# Output of a DFT surrogate for known or invented materials

According to ML-r2SCAN meta-GGA, NbNi14Ir6Rh in P4/nmm has an interband ε2 (1 eV) of 66.

According to ML-r2SCAN+rVV10, Ga4Sb3P in P-43m (at 300 K) has a median speed (heat carriers) of 2.29 km/s.

At the ML-r2SCAN+rVV10 level, In(101) on a ZnFe2O4(111) substrate shows a shortest distance across of 2.15 Å.

At the ML-r2SCAN meta-GGA level, V3Ir3Ga2 in Pmmm shows a resistivity times mean free path along worst axis of 35.5 ×10⁻¹⁶ Ω m².

At the ML-HSE06 hybrid DFT level, an Y-on-Cu antisite in orthorhombic YCuSe2 in No. 62 (remark: further charges may be stable) shows a transition level below conduction band (+1/0) of 0.28 eV.

At the ML-r2SCAN meta-GGA level, monoclinic La2(SeO4)3 in No. 15 shows an elastic constant (C44) of 26.7 GPa.

According to ML-r2SCAN meta-GGA, orthorhombic Rb2FeC4O4 in No. 70 has an elastic constant (C44) of 6.7 GPa.

According to ML-r2SCAN meta-GGA, orthorhombic FeRePd2Pt6Rh6 in No. 65 has an interband ε2 (2 eV) of 31.0.

At the ML-r2SCAN meta-GGA level, CeOsB2 in Pnma (remark: probably metallic, and in good metals electrons carry most of the heat) shows a minimum lattice thermal conductivity of 1.22 W/(m K).

At the ML-r2SCAN meta-GGA level, cubic Zn3NF3 in No. 221 shows a Poisson ratio of 0.309.

At the ML-r2SCAN meta-GGA level, monoclinic K3PdGa3O8 in No. 12 shows a vibrational free energy (600 K) of -58 meV/atom.

At the ML-r2SCAN meta-GGA level, MnWSn4 in P4/mmm shows a cohesive energy of 3.79 eV/atom.

According to ML-r2SCAN + SOC, triclinic Ga8H11N5O4 in No. 2 has a conduction spin splitting coefficient α of 0.0000 eV Å.

According to ML-r2SCAN+rVV10, K2SeBr4 in I4/mmm has an electron mass (in the ab plane) of 0.40 m_e.

At the ML-HSE06 hybrid DFT level, triclinic Zr9O17 in No. 2 shows a reflectance below the gap of 0.155.

At the ML-r2SCAN meta-GGA level, monoclinic Y8Al8ZnIn3 in No. 12 shows a reflectance (650 nm) of 53.5 %.

At the ML-r2SCAN meta-GGA level, cubic OSi23 in No. 223 (calculated at 300 K) shows a lattice thermal diffusivity of 12.9 mm²/s.

According to ML-r2SCAN+U, monoclinic Sr5Fe3Br19 in No. 5 has a log moment slope with log volume of 0.03.

At the ML-r2SCAN shifted to the HSE06 gap level, Rb2NiH4 in I4/mmm shows an onset of direct absorption at 1 per μm of 3.22 eV.

According to ML-HSE06 hybrid DFT, Eu incorporated on the Dy sublattice in rhombohedral DyOF (remark: further charges may be stable; 4f levels left out) has a transition level below conduction band (0/-1) of 2.63 eV.

According to ML-r2SCAN meta-GGA, monoclinic Ho2IrO6 in No. 14 (calculated at 300 K) has a heat capacity weighted anharmonic linewidth percent of frequency of 2.19.

According to ML-r2SCAN meta-GGA, ScAl2TlO8 in R3 has an electron polaron binding of 208 meV.

According to ML-r2SCAN shifted to the HSE06 gap + SOC, Ba3CaBr4F4 in P4mm has an onset of direct absorption at 1 per μm of 6.19 eV.

According to ML-r2SCAN meta-GGA, orthorhombic TiCrB3 in No. 63 has a density of 5.13 g/cm³.

According to ML-r2SCAN meta-GGA, Y3La3CuAlZn in P-6 has a universal anisotropy index of 0.40.

According to ML-r2SCAN meta-GGA, tetragonal CaSc4Ga2 in No. 136 has an interband ε2 (3 eV) of 9.7.

At the ML-r2SCAN meta-GGA level, orthorhombic Ra2Nb2O7 in No. 36 shows a largest shear thickness coupling k2 of 39.4 %.

According to ML-r2SCAN meta-GGA, tetragonal MgAg4 in No. 87 has a width of hyperbolic range of 0.000 eV.

At the ML-r2SCAN meta-GGA level, orthorhombic La2V5B4 in No. 69 shows an interband ε2 (2 eV) of 20.6.

At the ML-HSE06 hybrid DFT level, tetragonal KMnO2 in No. 92 shows a largest atomic moment of 3.31 μB.

According to ML-r2SCAN meta-GGA, orthorhombic Y3Ni4Ir4 in No. 71 has a mean sound speed of 2.64 km/s.

At the ML-r2SCAN meta-GGA level, tetragonal CaSi4 in No. 139 shows a longitudinal sound speed of 7.04 km/s.